amorphous Si68N26Zr6 at 2.445 g/cm³ was studied in ML-r2SCAN+rVV10 (remark: a learned potential made the glass), where its ΔE_form equals -0.4 eV atom⁻¹. Within ML-r2SCAN+rVV10, Sc2O3–Nb2O5 glass (86 mol% Sc2O3, 14 mol% Nb2O5) (remark: a learned potential made the glass) is found to have a ΔE_form of -3.6 eV atom⁻¹. glassy Mo79Cu21 (at.%) was studied in ML-r2SCAN (remark: a learned potential made the glass), where its ΔE_form equals 0.3 eV atom⁻¹. glassy Mo67Si8B25 (at.%) was studied in ML-r2SCAN (remark: a learned potential made the glass), where its ΔE_form equals 0.0 eV atom⁻¹. Within ML-r2SCAN+rVV10, amorphous Si70B19Lu11 oxide (remark: a learned potential made the glass) is found to have a ΔE_form of -3.0 eV atom⁻¹. Within ML-r2SCAN+rVV10, amorphous Sb30Si34S23Se13 (remark: a learned potential made the glass) is found to have a ΔE_form of -0.1 eV atom⁻¹. Within ML-r2SCAN+rVV10, Ge7Sb38Te55 glass (at.%) (remark: a learned potential made the glass) is found to have a ΔE_form of 0.0 eV atom⁻¹. Within ML-r2SCAN+rVV10, In2O3–SnO2–Al2O3 glass (65.5 mol% In2O3, 27.6 mol% SnO2, 6.9 mol% Al2O3) (remark: a learned potential made the glass) is found to have a ΔE_form of -1.9 eV atom⁻¹. Within ML-r2SCAN+rVV10, amorphous Hf56Al28Mg16 oxide (remark: a learned potential made the glass) is found to have a ΔE_form of -3.5 eV atom⁻¹. Within ML-r2SCAN+rVV10, SiO2–BaO–B2O3 glass (72.9 mol% SiO2, 22.9 mol% BaO, 4.2 mol% B2O3) (remark: a learned potential made the glass) is found to have a ΔE_form of -3.0 eV atom⁻¹. SiO2–ZrO2–MgO glass (75 mol% SiO2, 20 mol% ZrO2, 5 mol% MgO) was studied in ML-r2SCAN+rVV10 (remark: a learned potential made the glass), where its ΔE_form equals -3.1 eV atom⁻¹. Within ML-r2SCAN+rVV10, amorphous Ga62Al18Sn11Zn9 oxide (remark: a learned potential made the glass) is found to have a ΔE_form of -2.1 eV atom⁻¹. amorphous Bi50Cu26Zr24 oxide was studied in ML-r2SCAN+rVV10 (remark: a learned potential made the glass), where its ΔE_form equals -1.9 eV atom⁻¹. Si8Se92 glass (at.%) was studied in ML-r2SCAN+rVV10 (remark: a learned potential made the glass), where its ΔE_form equals 0.0 eV atom⁻¹. glassy Ti52Ta12B13P23 (at.%) was studied in ML-r2SCAN (remark: a learned potential made the glass), where its ΔE_form equals -0.6 eV atom⁻¹. Within ML-r2SCAN+rVV10, Ge26Sb27Te27Se20 glass (at.%) (remark: a learned potential made the glass) is found to have a ΔE_form of 0.0 eV atom⁻¹.